Surrogate-model predictions

We ran estimated HSE06 on Be on Al's site next to C on O's site in alpha-Al2O3 (space group R-3c) and found that its pair binding energy at total charge -2 is -0.66 eV.
We ran ML-HSE06 on In at an interstitial site next to Mg occupying one In site in bixbyite In2O3 and found that its defect-pair binding energy for Mg_In(-1) + In_i(+3) → Mg_In–In_i(+2) is 2.6 eV.
When the C_N-Zr_Si complex in beta-Si3N4 is calculated with surrogate HSE06, the binding energy for E_F pinned at the valence band's top is -0.3 eV.
We ran estimated HSE06 on the Br_S-Cl_S pair in 2H-MoS2 (space group P63/mmc) and found that its binding energy (positive if they attract) (Fermi level at the valence band's top) is -0.29 eV.
When the Al_Ge-C_Ge complex in rutile GeO2 is calculated with ML-predicted HSE06, the binding energy (positive if they attract) (Al_Ge(0) + C_Ge(+1) → Al_Ge–C_Ge(+1)) is 0.75 eV.
We ran ML-HSE06 on W on Si's site next to interstitial Fe in silicon and found that its binding energy (attraction positive) for W_Si(+1) + Fe_i(+1) → W_Si–Fe_i(+2) is 0.24 eV.
We ran surrogate HSE06 on the Hf_Si-P_O complex in alpha-quartz SiO2 (space group P3221) and found that its pair binding energy (Hf_Si(0) + P_O(+1) → Hf_Si–P_O(+1)) is 0.55 eV.
We ran ML-estimated HSE06 on Al on Si's site next to interstitial Na in 3C-SiC and found that its fixed-charge binding energy for Al_Si(-1) + Na_i(+1) → Al_Si–Na_i(0) is 0.65 eV.
When a complex of Sc at a site normally held by Zr and Ti on the Zr sublattice at nearest-neighbour separation in Hf0.5Zr0.5O2 in hafnia's polar orthorhombic form, with Hf and Zr in alternate (001) planes is calculated with estimated HSE06, the binding energy in the neutral charge state is 0.13 eV.
When the Ge_Al-Te_As complex in zinc-blende AlAs is calculated with ML-estimated HSE06, the binding energy of the neutral pair is 0.13 eV.
We ran estimated HSE06 on manganese in place of one hafnium atom paired with sulfur on the oxygen site in monoclinic HfO2 (space group P21/c) and found that its binding energy evaluated at mid-gap is 1.23 eV.
When a complex of Na occupying one Ga site and Ta occupying one Ga site at nearest-neighbour separation in wurtzite GaN (space group P63mc) is calculated with surrogate HSE06, the charge-conserving binding energy for Na_Ga(-1) + Ta_Ga(+2) → Na_Ga–Ta_Ga(+1) is 1.41 eV.